Machine-learning estimates, not calculations

| Compound | Space group | Case | Theory | Remark | Result |
|---|---|---|---|---|---|
| SiO2 | P3221 | Cr interstitial carrying total charge +3, α-quartz | ML-estimated HSE06 | - | hopping barrier for long-range diffusion 0.46 eV |
| corundum (Al2O3) | - | B occupying one Al site next to Y on the Al sublattice | ML-HSE06 | shallow levels aren't counted | position of the +2/+1 level above the VBM 0.29 eV |
| wurtzite GaN | P63mc | Hf on Ga's site next to interstitial Be | ML-estimated HSE06 | - | energy lowering upon pairing, Hf_Ga(+1) + Be_i(+2) + 2 e⁻ → Hf_Ga–Be_i(+1) -0.18 eV |
| o-HfO2 | Pca21 | nearest-neighbour pair of one Ni atom in an interstitial position and the Ta-on-Hf substitution | surrogate HSE06 | - | charge-conserving binding energy for Ta_Hf(-3) + Ni_i(-2) → Ta_Hf–Ni_i(-5) 0.75 eV |
| hexagonal BN | - | single Ga atom replacing B paired with the N-on-B substitution at nearest-neighbour distance | ML-HSE06 | shallow levels aren't counted | thermodynamic +2/+1 level above the valence band 0.35 eV |
| HfZrO4 | Pc | 1NN complex of W at a site normally held by Hf with the N_i defect, an ordered alloy | ML-estimated HSE06 | shallow levels aren't counted | 0/-1 charge-state transition energy above the VBM 3.92 eV |
| 4H-SiC | P63mc | In_C-S_C complex | ML-estimated HSE06 | - | binding energy of the +1 complex 0.89 eV |
| β-Ga2O3 | - | single Sr atom replacing Ga and the V_O defect side by side | surrogate HSE06 | - | binding energy associated with Sr_Ga(-1) + v_O(0) → Sr_Ga–v_O(-1) 0.54 eV |
| hafnon, HfSiO4 | - | nearest-neighbour configuration of a single N atom replacing O and Na at an interstitial site | estimated HSE06 | - | binding energy (positive if they attract) (N_O(-1) + Na_i(-1) → N_O–Na_i(-2)) 0.07 eV |
| wurtzite AlN | - | +4 state of Hf on interstitial sites | ML-estimated HSE06 | - | long-range migration barrier 1.88 eV |
| monoclinic ZrO2 | - | complex of C substituting for Zr and the Sr-on-Zr substitution at nearest-neighbour separation | ML-predicted HSE06 | shallow levels aren't counted | -2/-4 thermodynamic level below the CBM 0.57 eV |
| diamond cubic Si | Fd-3m | Fe at an interstitial site next to S occupying one Si site | surrogate HSE06 | - | energy lowering upon pairing, S_Si(+1) + Fe_i(0) → S_Si–Fe_i(+1) 0.73 eV |
| diamond | - | nearest-neighbour pair of Sc on the C sublattice and Sr occupying one C site | surrogate HSE06 | shallow levels aren't counted | thermodynamic +1/0 level above the valence band 1.4 eV |
| In0.5Ga0.5As, with In and Ga in alternate (001) planes (the real alloy is mostly random) | - | Sr_Ga substitution next to substitutional Y on the Ga sublattice | ML-estimated HSE06 | - | neutral complex dissociation energy -0.02 eV |
| zinc-blende InP | - | As substituting for In next to a missing P atom | ML-HSE06 | - | binding energy (positive if they attract) (Fermi level at mid-gap) 1.02 eV |
| β-Si3N4 | - | sulfur in place of one nitrogen atom next to a vacant nitrogen site | estimated HSE06 | - | neutral-state association energy 3.32 eV |
| zinc-blende ZnS | - | V_Zn defect next to substitutional Sn on the Zn site | ML-HSE06 | - | binding energy (positive if they attract) (Fermi level at the valence band's top) 0.48 eV |
| GaAs | - | Pd atom at an interstitial site [+1], zinc-blende | ML-estimated r2SCAN | - | rate-limiting migration barrier 0.27 eV |
| Mo | Im-3m | Sr migration by the vacancy mechanism, bcc, on Mo's site, paired with a vacancy of Mo | ML-estimated r2SCAN | - | hopping barrier for long-range diffusion 1.77 eV |
| wurtzite ZnO | - | interstitial Fe atom with a vacancy left by a missing O atom as its nearest neighbour | surrogate HSE06 | - | association energy for v_O(0) + Fe_i(0) → v_O–Fe_i(0) 0.55 eV |
| SnO2 | - | W on Sn moving with a neighbouring V_Sn carrying total charge -4, rutile | surrogate HSE06 | - | migration enthalpy 3.5 eV |
| B1 MgO | - | substitutional C on the Mg site with Re on the Mg sublattice as its nearest neighbour | ML-estimated HSE06 | - | fixed-charge binding energy (q = 0) 2.04 eV |
| crystalline InGaZnO4, with Ga and Zn ordered in rows | - | complex of titanium at a gallium site and the indium vacancy | ML-estimated HSE06 | - | association energy for Ti_Ga(+1) + v_In(0) → Ti_Ga–v_In(+1) 0.12 eV |